crystal; symmetry; method; result
Ga₂SeS₂; Cc; ML-HSE06 with spin-orbit coupling where it matters, averaged at 300 K, over all directions; mean hole mass in HSE06 1.16 mₑ
SrYMgTaO₆; Pc; ML-r2SCAN; hole mass 6.0 m_e
KTlCoF4; P21/m; ML-r2SCAN+U+rVV10; hole mass 14.3 m_e
AuAsS₄; P4̄2₁m; ML-r2SCAN+rVV10; hole mass 1.72 m_e
C₁₄H₁₄F₂N₄Zn; P2/c; ML-r2SCAN+rVV10; hole mass 5.9 m_e
C₇H₄Cl₂N₄; Pmmn; ML-r2SCAN+rVV10; hole mass 4.2 m_e
Se₁₂H₈STa₂O₄Zn; P2₁/m; ML-r2SCAN+rVV10; hole mass 2.15 m_e
RbLi2Zr2P3O13; I-4m2; ML-r2SCAN; hole mass 5.6 m_e
NaSrBrCl₂; P4/mbm; ML-r2SCAN+rVV10; hole mass 2.80 m_e
Fe₄Sb₂S₃O₁₇; P1; ML-r2SCAN+U; hole mass 30.2 m_e
Bi₃SbTe₆; P2₁/m; ML-r2SCAN+rVV10; hole mass 0.82 m_e
PON; R32; ML-r2SCAN; hole mass 2.41 m_e
TiP2O6F2; P-3; ML-r2SCAN+rVV10; hole mass 4.5 m_e
Mn₂Cl₃F; C2/m; ML-r2SCAN+U+rVV10; hole mass 3.5 m_e
LiBe₄N₃ (lithium beryllium nitride); P2₁; ML-r2SCAN; hole mass 1.59 m_e
Te₆PbSe₆O₁₁; P1̄; ML-r2SCAN+rVV10; hole mass 2.39 m_e